Machine-learning estimates, not calculations

With ML-HSE06, we obtain for a complex of nitrogen in place of one oxygen atom and a Ni_i interstitial in bixbyite Y2O3 a binding energy associated with N_O(-1) + Ni_i(+1) → N_O–Ni_i(0) of 0.88 eV.
Calculations on Nb substituting for Hf and the Ti-on-Hf substitution on neighbouring sites in baddeleyite-type HfO2 with ML-estimated HSE06 yield a complex binding energy with E_F at the host's own trapped hole's level of -0.1 eV.